Surrogate-model predictions

Within ML-predicted r2SCAN+rVV10, I4/m Nb5Te4(110) on Fm-3m Xe(111) (remark: this method failed a lab check: work of separation) is found to have a work of separation W_sep of 0.19 J m-2.

Within ML-predicted r2SCAN+rVV10, a film of HfIr3(111) on molybdenum diselenide (0001) (remark: this method failed a lab check: work of separation) is found to have a work of separation W_sep of 1.78 J m-2.

F-43m SiC(100) on P63/mmc GaS(0001) was studied in ML-predicted r2SCAN+rVV10, where its work of separation W_sep equals 1.01 J m-2.

Within ML-predicted r2SCAN+rVV10, a film of boron suboxide (0001) on barium peroxide (001) is found to have a work of separation W_sep of 2.43 J m-2.

Within ML-predicted r2SCAN+rVV10, Fm-3m Cu(100) on P63/mmc Ti3SiC2(0001) is found to have a work of separation W_sep of 4.06 J m-2.

Within ML-predicted r2SCAN+rVV10, a film of LaGa2(0001) on Th2N2Te(102) (remark: this method failed a lab check: work of separation) is found to have a work of separation W_sep of 1.29 J m-2.

Within ML-predicted r2SCAN+rVV10, a film of cesium auride (110) on cubic germanium telluride (111) is found to have a work of separation W_sep of 0.67 J m-2.

Fm-3m YPo(100) on P63/m PrBr3(11-20) was studied in ML-predicted r2SCAN+rVV10 (remark: this method failed a lab check: work of separation), where its work of separation W_sep equals 0.49 J m-2.